NbPd2Ir [Ama2, No. 40]
functional: ML-r2SCAN
crystal density: 14 g cm⁻³

ordered Ba1.5Sr1.5GaIr2 [P21/c, No. 14]
functional: ML-r2SCAN
reflectivity at 650 nm: 46 %

BeGeN2 [Pmc21, No. 26]
functional: ML-r²SCAN + SOC
valence-band spin splitting: 0.1 meV

Mg15PdS16 [Im-3m, No. 229]
functional: ML-r²SCAN+rVV10 and r²SCAN
electron-polaron binding energy Eb: 107 meV

HfRh4Zn2Sb [P4/mmm, No. 123]
functional: ML-r2SCAN
minimum unscreened plasma frequency: 2.8 eV

Y7Al9Si4O32 [P2221, No. 17]
functional: ML-r2SCAN
C12: 115 GPa

Er7PuTi7Si8 [P21/m]
functional: ML-r2SCAN
hyperbolic bandwidth: 0.00 eV

Pd3Bi2 [P-3m1, No. 164]
functional: ML-r²SCAN+rVV10
phonon free energy Fph(600 K): -250 meV per atom

Sr10CaZn2Ag6O15 [P-1, No. 2]
functional: ML-r²SCAN+U
estimated change in band gap per unit volumetric strain: -1.6 eV

P-3m1 NiTe2(0001) on Pnma Sb2Se3(101)
functional: ML-r²SCAN+rVV10 with HSE06 band edges
remark: this method failed a lab check
hole barrier height: 1.0 eV

Sn2WO5 (100) surface [P21/c, No. 14], from the bulk band edges
functional: ML-HSE06
electron affinity χ: 3.3 eV

Sr12Lu18Ag4WO44 [Cmcm, No. 63]
functional: ML-r²SCAN + SOC
valence-band spin splitting: 0.0 meV

LaCuZr2N4 [Cmcm, No. 63]
functional: ML-r2SCAN
logarithmic derivative of the magnetic moment with respect to volume: 1.0

Ba4PtIr2O12 [C2/m, No. 12]
functional: ML-r2SCAN
cohesive energy (E_coh): 5.1 eV per atom

Ti6Mn6AlFe14Si [P63/mmc]
functional: ML-r2SCAN
net magnetization: 1.13 Bohr magnetons per atom

Mg2Sc7Pt7Au9 [C2/m, No. 12]
functional: ML-r2SCAN
C66: 56 GPa

NiSSiO6 [P312, No. 149]
functional: ML-r²SCAN+U
net magnetization: 0.00 Bohr magnetons per atom

MgNi7 [Fm-3m]
functional: ML-r2SCAN
E_coh with spin-orbit coupling: 4.2 eV per atom

SrAg2Au [I4/mmm, No. 139]
functional: ML-r2SCAN
imaginary permittivity ε″ at 633 nm: 16

CoRh2P [Pnma, No. 62]
functional: ML-r2SCAN
−Re(ε)/Im(ε) at a wavelength of 633 nm: 0.0

Na3Mn3VF13 [P-1, No. 2]
functional: ML-r²SCAN+rVV10
phonon free energy Fph(100 K): 44 meV per atom

Ta2Co3Ni3 [Pmmm, No. 47]
functional: ML-r2SCAN
Debye velocity: 3.5 km/s

Cd3InPS3 [P1]
functional: ML-r²SCAN+rVV10
mean atomic volume: 25 A^3/atom

C34H28S2 [P-1, No. 2], at 300 K
functional: ML-r²SCAN+rVV10
lattice contribution to the thermal diffusivity: 1.1 mm²/s

C6H8P4O6Se2 [C2/c, No. 15]
functional: ML-r²SCAN+rVV10 shifted to the HSE06 gap
estimated energy difference ΔE (absorption onset minus band gap): 0.12 eV

NaGaCl4 [P212121, No. 19]
functional: ML-r²SCAN+rVV10 and r²SCAN
C44: 7 GPa

H17Se16ClO4 [Cm, No. 8]
functional: ML-HSE06
estimated Eg^dir: 2.5 eV

CaGa2O4 [Ama2, No. 40]
functional: ML-r2SCAN
E_coh with spin-orbit coupling: 5.1 eV per atom

GaVO4 [I-4]
functional: ML-r2SCAN
effective mass of the electron polaron: 6 m₀

Rh (001)/tugarinovite-type MoO2 (−101) interface
functional: ML-r²SCAN+rVV10
equilibrium interface separation deq: 1.4 Å

Bi(0001) on B-ended TiB2(0001) (aluminium diboride structure)
functional: ML-r²SCAN+rVV10
remark: this method failed a lab check
Young–Dupré contact angle: 0 deg

ScMg2MnTe [Cm, No. 8]
functional: ML-r²SCAN+rVV10
Young's modulus of elasticity: 58 GPa